Task: estimate the ML-r2SCAN result for amorphous K-doped SiO2 (4 cation % K) (remark: a learned potential made the glass).
Answer: static dielectric constant 4.06

Q: What does ML-r2SCAN give for amorphous Ta-Zr-La-Te-O (cation ratio Ta:Zr:La:Te = 52:20:20:8) (remark: a learned potential made the glass)?
A: The static dielectric constant is 20.5.

Q: What does ML-r2SCAN give for amorphous Si76C10N14 at 2.588 g/cm³ (remark: a learned potential made the glass)?
A: The static dielectric constant is 17.2.

Q: What does ML-r2SCAN give for amorphous tantalum-tellurium-selenium (13 at.% Ta, 12 at.% Te and 75 at.% Se) (remark: a learned potential made the glass)?
A: The static dielectric constant is 14.5.

Q: What does ML-r2SCAN give for amorphous Hf-La-Zr-Mg-O (cation ratio Hf:La:Zr:Mg = 39:27:23:11) (remark: a learned potential made the glass)?
A: The static dielectric constant is 21.6.

Q: What does ML-r2SCAN give for amorphous silicon-tellurium-selenium-sulfur (27 at.% Si, 7 at.% Te, 10 at.% Se and 56 at.% S) (remark: a learned potential made the glass)?
A: The static dielectric constant is 5.41.

Q: What does ML-r2SCAN give for amorphous B-Si-K-O (cation ratio B:Si:K = 51:29:20) (remark: a learned potential made the glass)?
A: The static dielectric constant is 4.89.

Q: What does ML-r2SCAN give for amorphous antimony-selenium (23 at.% Sb and 77 at.% Se) (remark: a learned potential made the glass)?
A: The static dielectric constant is 18.9.

Task: estimate the ML-r2SCAN result for amorphous Si20Al12.8Ca4.9O58.5N3.7 (remark: a learned potential made the glass).
Answer: static dielectric constant 6.50

Task: estimate the ML-r2SCAN result for amorphous Ge39Ga41Se18Te2 (remark: a learned potential made the glass).
Answer: static dielectric constant 18.9

Q: What does ML-r2SCAN give for amorphous Si59B19Zr14Al8 oxide (remark: a learned potential made the glass)?
A: The static dielectric constant is 5.19.

Task: estimate the ML-r2SCAN result for amorphous Zr72Sr19Al9 oxide (remark: a learned potential made the glass).
Answer: static dielectric constant 19.6